Surrogate-model predictions

estimated HSE06 predicts that a pair made of Ga-site Nb and Ga-site Na in GaN has a binding energy Eb (energy cost of separating the pair) for Na_Ga[2−] + Nb_Ga[+] → (Na_Ga-Nb_Ga)[−] of 1.25 eV.
ML-estimated HSE06 predicts that a pair made of N at an interstitial site and Co at an interstitial site in Si has a binding energy Eb (energy cost of separating the pair) for Co_i[+] + N_i[−] → (Co_i-N_i)[0] of 1.56 eV.
surrogate HSE06 gives Mo on W's site next to S on Se's site in 2H-WSe2 in P63/mmc a binding energy Eb (energy cost of separating the pair) for EF at the VBM of -0.07 eV.
ML-estimated HSE06 gives a pair made of O-site C and Al-site Ba in rhombohedral perovskite LaAlO3 (remark: shallow levels aren't counted) a charge-state transition level (−/3−) under the CBM of 1.41 eV.